Estimated by a model fitted to DFT

[ML-predicted r²SCAN+rVV10] Pb(110) [Fm-3m] deposited on Dy2O3(110) [Ia-3] (remark: this method failed a lab check: work of separation): ideal work of separation = 0.8 J/m²
[ML-predicted r²SCAN+rVV10] CrB(021) [Cmcm] deposited on Pt2Ge(11-21) [P-62m]: ideal work of separation = 4.1 J/m²
[ML-predicted r²SCAN+rVV10] C2/m Ti8Se3(001) on Fm-3m Ni(100): ideal work of separation = 4.3 J/m²
[ML-predicted r²SCAN+rVV10] GeTe(100) [Fm-3m] deposited on MgS(100) [Fm-3m]: ideal work of separation = 0.3 J/m²
[ML-predicted r²SCAN+rVV10] Cu3Ge(001) [Pmmn] deposited on TaN(100) [Fm-3m]: ideal work of separation = 2 J/m²
[ML-predicted r²SCAN+rVV10] BaAgP(0001) [P63/mmc] deposited on La2O2Se(0001) [P-3m1]: ideal work of separation = 0.3 J/m²
[ML-predicted r²SCAN+rVV10] Fe4N(111) [Pm-3m] deposited on Nb6C5(021) [C2/m]: ideal work of separation = 3.9 J/m²
[ML-predicted r²SCAN+rVV10] IrO2(100) [P42/mnm] deposited on TlBiTe2(10-14) [R-3m] (remark: this method failed a lab check: work of separation): ideal work of separation = 1.5 J/m²
[ML-predicted r²SCAN+rVV10] W(110) [Pm-3n] deposited on V2GaC(0001) [P63/mmc]: ideal work of separation = 5.5 J/m²
[ML-predicted r²SCAN+rVV10] Fm-3m Cu(111) on Pm-3m TmTl(100): ideal work of separation = 2.8 J/m²
[ML-predicted r²SCAN+rVV10] YbHg(100) [Pm-3m] deposited on KI(110) [Fm-3m] (remark: this method failed a lab check: work of separation): ideal work of separation = 0.4 J/m²
[ML-predicted r²SCAN+rVV10] BaTe3(100) [P-421m] deposited on Cs2S3(110) [Cmc21]: ideal work of separation = 0.4 J/m²
[ML-predicted r²SCAN+rVV10] Pt2Ge(10-10) [P-62m] deposited on TiC(100) [Fm-3m]: ideal work of separation = 3 J/m²
[ML-predicted r²SCAN+rVV10] Sc2C(01-11) [P-3m1] deposited on Y5Si3(10-10) [P63/mcm]: ideal work of separation = 2.1 J/m²
[ML-predicted r²SCAN+rVV10] Be(0001)/Ga2O3(010) (β-gallia structure) (remark: this method failed a lab check: a work of adhesion's change between two substrates): ideal work of separation = 2.3 J/m²
[ML-predicted r²SCAN+rVV10] KLaS2(10-14) [R-3m] deposited on SrTiO3(100) [Pm-3m]: ideal work of separation = 0.8 J/m²
[ML-predicted r²SCAN+rVV10] Pm-3m RuAl(100) on Fm-3m NdSe(100): ideal work of separation = 3.5 J/m²
[ML-predicted r²SCAN+rVV10] MgAg(100) [Pm-3m] deposited on WB(001) [I41/amd]: ideal work of separation = 2.5 J/m²
[ML-predicted r²SCAN+rVV10] LuIr2(100) [Fd-3m] deposited on LaRu2(100) [Fd-3m]: ideal work of separation = 4.5 J/m²
[ML-predicted r²SCAN+rVV10] Pm-3m FeCo(110) on R-3m PtTe(0001): ideal work of separation = 1.9 J/m²
[ML-predicted r²SCAN+rVV10] ZnAl2O4(100) [Fd-3m] deposited on PbS(100) [Fm-3m]: ideal work of separation = 1.4 J/m²
[ML-predicted r²SCAN+rVV10] P4/mbm RbAlF4(001) on I-43d Sc4C3(100): ideal work of separation = 0.7 J/m²
[ML-predicted r²SCAN+rVV10] Ta2C(10-10) [P-3m1] deposited on RuO2(100) [P42/mnm]: ideal work of separation = 6 J/m²
[ML-predicted r²SCAN+rVV10] P6/mmm NbB2(10-11) on P-3m1 BaMg2P2(0001) (remark: this method failed a lab check: work of separation): ideal work of separation = 1.3 J/m²